Estimates, from a fitted model

For each compound: ML-estimated bulk modulus B [GPa]; ML-estimated total thermal conductivity [W m⁻¹ K⁻¹]; ML-estimated formation enthalpy [eV/atom]; ML-estimated highest phonon frequency [cm⁻¹]; ML-estimated volume per atom V₀ [Å³]
Sr0.94Ca0.06TiO3: 171, 7.3, -3.47, 652, 11.9
Lu2GeSe5 (space group C2/c): 52, 1.2, -1.36, 261, 25
RuC2: 318, 67, 0.26, 991, 9.1
GaV0.9P0.1O4: 86, 3.2, -2.31, 1055, 12.6
Co0.86Fe0.14O (space group Fm-3m): 179, 5.7, -1.33, 510, 9.8
CIF3 (space group P21/c): 7.9, 1.5, -1.27, 1351, 20
SrRuF6: 49.6, 1.4, -2.81, 628, 13.1
Y2Se3: 55, 2.6, -2.14, 224, 28
CuZrF6: 11.7, 2.2, -3.19, 676, 14.5
P8S19: 10.5, 3.8, -0.23, 630, 25
Na9Zr3N7: 63, 3.9, -0.74, 611, 15.4
Na4Sr3Ge2N6 (space group C2/m): 73, 3.4, -0.59, 697, 15.3
P0.95As0.05S2: 12.4, 2.6, -0.29, 644, 25
MgRu (space group Pm-3m): 124, 43, -0.01, 304, 15.6
ReNiAs: 210, 8, -0.14, 303, 13.4
Nb0.98N0.02C: 303, 65, -0.72, 571, 11.0
Sb6Ba8OF32 (space group R-3): 31.4, 0.9, -3.28, 554, 17.4
Ni(BrO3)2 (space group P21): 30.3, 2.9, -0.25, 916, 14.1
CoSbO4: 204, 16, -1.46, 803, 10.4
Mo3Sb5.1Te1.9: 108, 4.3, -0.19, 260, 22
InBr0.95F0.05: 17.4, 0.50, -0.75, 136, 32
CoN2: 230, 40, 0.24, 1053, 8.2
Mg0.49Fe0.4637Mn0.0193Ti0.027O: 158, 6.1, -2.32, 605, 10.0
Nb0.23W0.77Si: 236, 20, -0.36, 456, 14.3
TiBi2: 77, 3.4, -0.27, 210, 24
Li2CuW0.4Mo1.6O8: 73, 2.1, -2.00, 952, 11.5
Ir0.74Ru0.26: 336, 120, -0.02, 204, 13.9
SrZrF6: 40.7, 2.2, -4.09, 608, 16.0
Au0.4Pt0.6Se2: 49.8, 2.5, -0.26, 230, 21
NaC3: 38.9, 14, 0.16, 2337, 14.3
Ta2Mn3Zn4O15: 169, 2.1, -2.24, 782, 10.8
GaSb4Se8: 33.9, 0.60, -0.34, 252, 27